Estimates, from a fitted model

Table. ML-estimated resistivity [μΩ cm].
Ru3C 51
Ag0.58Ge0.42 29
CaSi3 51
Ga8Rh2S 130
RhB (rhodium monoboride) 34
LuSnPt 45
La57Ru13 160
Nb11Ge8 110
NdCo1.6Ge0.4 140
Ni3FeP (Pm-3m) 130
ScPd2Al 30
DySnBi 64
MgAu3C 63
Rh1.0692Co0.0108Ge 130
AgGe2Rh3 46
La5Ru21B4 90
MnScAs 190
Pd3Pt10 13
Be3N 16
Zr0.2485Ti0.7455Al0.906Nb0.1 53
GdFe6Sn6 (Cmcm) 130
PtTiTaNbC4 (Fm-3m) 120
Mo6Te3O7 160
Yb9.9Pr1.1Ge10 100
ErBe2 45
Ta6RuSiC4 80
AgMnP 130
Ti3Si 110
Co2CrSi (Fm-3m) 76
Ca3Rh4In13 28
Al2Fe5Si 120
YGePd 66